{"formula": "Hf20.2Ba12.4Si4.9O62.5 glass", "xc": "ML-r2SCAN with HSE06's shift", "remark": "a learned potential made the glass; this method failed a lab check", "estimated optical band gap E_g from the Tauc plot [eV]": 5.55}
{"formula": "Ta23.2Ga4.2Zr2.7O69.8 glass", "xc": "ML-r2SCAN with HSE06's shift", "remark": "a learned potential made the glass; this method failed a lab check", "estimated optical band gap E_g from the Tauc plot [eV]": 4.74}
{"formula": "Bi23Pb21.2O55.8 glass", "xc": "ML-r2SCAN with HSE06's shift", "remark": "a learned potential made the glass; this method failed a lab check", "estimated optical band gap E_g from the Tauc plot [eV]": 2.82}
{"formula": "Zn18.4W11.4Al7O63.2 glass", "xc": "ML-r2SCAN with HSE06's shift", "remark": "a learned potential made the glass; this method failed a lab check", "estimated optical band gap E_g from the Tauc plot [eV]": 4.17}
{"formula": "Ta23.4Si4.8Ba1.8O70 glass", "xc": "ML-r2SCAN with HSE06's shift", "remark": "a learned potential made the glass; this method failed a lab check", "estimated optical band gap E_g from the Tauc plot [eV]": 4.78}
{"formula": "Al–Si–Zn–O–N glass (18.9 at.% Al, 14.2 at.% Si, 9.9 at.% Zn, 38.3 at.% O and 18.8 at.% N)", "xc": "ML-r2SCAN with HSE06's shift", "remark": "a learned potential made the glass; this method failed a lab check", "estimated optical band gap E_g from the Tauc plot [eV]": 4.21}
{"formula": "amorphous Cu58Hf24Ba18 oxide", "xc": "ML-r2SCAN with HSE06's shift", "remark": "a learned potential made the glass; this method failed a lab check", "estimated optical band gap E_g from the Tauc plot [eV]": 3.79}
{"formula": "amorphous Si72Na19P9 oxide", "xc": "ML-r2SCAN with HSE06's shift", "remark": "a learned potential made the glass; this method failed a lab check", "estimated optical band gap E_g from the Tauc plot [eV]": 6.85}
{"formula": "InGaSbTe glass (atomic ratio In:Ga:Sb:Te = 30:13:27:30)", "xc": "ML-r2SCAN with HSE06's shift", "remark": "a learned potential made the glass; this method failed a lab check", "estimated optical band gap E_g from the Tauc plot [eV]": 0.27}
{"formula": "In13.1Ge12.4Sn9.9O64.5 glass", "xc": "ML-r2SCAN with HSE06's shift", "remark": "a learned potential made the glass; this method failed a lab check", "estimated optical band gap E_g from the Tauc plot [eV]": 2.58}
{"formula": "amorphous Ni72Ta28 oxide", "xc": "ML-r2SCAN with HSE06's shift", "remark": "a learned potential made the glass; this method failed a lab check", "estimated optical band gap E_g from the Tauc plot [eV]": 4.38}
{"formula": "Si22.8B6.9Ti4.8O65.5 glass", "xc": "ML-r2SCAN with HSE06's shift", "remark": "a learned potential made the glass; this method failed a lab check", "estimated optical band gap E_g from the Tauc plot [eV]": 5.10}